Surrogate-model predictions for possibly hypothetical materials.

With ML-r2SCAN+rVV10 with HSE06 band edges, we obtain for a Pd3Sn(111) contact on BaTe(100), fit 2 (remark: this method failed a lab check) an n-type Schottky barrier of 0.6 eV.
Calculations on a V3Sb(100) contact on Cu2CdGeSe4(001) with ML-r2SCAN+rVV10 with HSE06 band edges (remark: this method failed a lab check) yield an n-type Schottky barrier of 0.4 eV.
Calculations on Cmcm FeAl6(001) on Fm-3m ZrO2(111) with ML-r2SCAN+rVV10 with HSE06 band edges (remark: this method failed a lab check) yield an n-type Schottky barrier of 0.8 eV.
Calculations on a TiSi(110) contact on SrBi2O4(100) with ML-r2SCAN+rVV10 with HSE06 band edges (remark: this method failed a lab check) yield an n-type Schottky barrier of 0.5 eV.
Calculations on a TiAl3(001) contact on K2O(111) with ML-r2SCAN+rVV10 with HSE06 band edges (remark: this method failed a lab check) yield an n-type Schottky barrier of 2.5 eV.
Calculations on a ScSe(100) contact on Cs2TeCl6(111) with ML-r2SCAN+rVV10 with HSE06 band edges (remark: this method failed a lab check) yield an n-type Schottky barrier of 0.6 eV.
Calculations on an IrO2(101) contact on AgScO2(01-12), fit 3 with ML-r2SCAN+rVV10 with HSE06 band edges (remark: this method failed a lab check) yield an n-type Schottky barrier of 1.9 eV.
Calculations on Pm-3m HoTl(100) on C2/c Bi2Ti4O11(100) with ML-r2SCAN+rVV10 with HSE06 band edges (remark: this method failed a lab check; 4f levels left out) yield an n-type Schottky barrier of 0.3 eV.
With ML-r2SCAN+rVV10 with HSE06 band edges, we obtain for a Mo3Te4(11-20) contact on GaSe(0001) [P6_3/mmc] (remark: this method failed a lab check) an n-type Schottky barrier of 1.3 eV.
With ML-r2SCAN+rVV10 with HSE06 band edges, we obtain for P63/mmc Er(0001) on Fm-3m SrSe(100), fit 2 (remark: this method failed a lab check; 4f levels left out) an n-type Schottky barrier of 0.1 eV.
Calculations on Im-3m Mo(100) on P63mc ZnO(10-10), fit 4 with ML-r2SCAN+rVV10 with HSE06 band edges (remark: this method failed a lab check) yield an n-type Schottky barrier of 0.0 eV.
With ML-r2SCAN+rVV10 with HSE06 band edges, we obtain for a MoSi2(001) contact on c-BN(110) (remark: this method failed a lab check) an n-type Schottky barrier of 2.8 eV.
With ML-r2SCAN+rVV10 with HSE06 band edges, we obtain for a ZrSi2(010) contact on MgGeAs2(110) (remark: this method failed a lab check) an n-type Schottky barrier of 0.8 eV.
With ML-r2SCAN+rVV10 with HSE06 band edges, we obtain for a MoN(10-10) contact on InSb(100) (remark: this method failed a lab check) an n-type Schottky barrier of -0.1 eV.
With ML-r2SCAN+rVV10 with HSE06 band edges, we obtain for R-3m PtCoO2(11-20) on Pnnm In4Se3(010) (remark: this method failed a lab check) an n-type Schottky barrier of 0.3 eV.
Calculations on a NiSi(001) contact on MgO(100), fit 2 with ML-r2SCAN+rVV10 with HSE06 band edges (remark: this method failed a lab check) yield an n-type Schottky barrier of 2.7 eV.